Approximate values from a learned model for materials that may not exist.

La2Zn2O5 (Pnma) by ML-r²SCAN+U => effective mass of holes 1.0 m_0
P212121 BaGeO3(001) on Pa-3 MgTe2(100) by ML-r²SCAN+rVV10 (remark: this method failed a lab check) => W_sep 0.5 J/m2
Ag₂GeS₃ (No. 36), (100) face by ML-r²SCAN+rVV10 => VBM depth below vacuum 5.9 eV
Co(0001)/BaO-ended BaSnO₃(001) by ML-r²SCAN+rVV10 with HSE06 band edges => n-SBH -0.4 eV
YCO (No. 12), oxygen monovacancy, in the growth regime where the defect forms most readily by ML-r²SCAN with HSE06 band edges (remark: further charges may be stable) => E_form (E_F at midgap) -0.9 eV
RbCaSiO3(OH) (P21) by ML-r²SCAN+rVV10 => K_0 70 GPa
Fe₂Mo₃C (No. 213), (110) face by ML-RPBE => H adsorption energy (RPBE) -0.7 eV
film of Au₃Ru on HfSiO₄ by ML-r2SCAN (remark: a learned potential made the glass; this method failed a lab check) => EWF 5.1 eV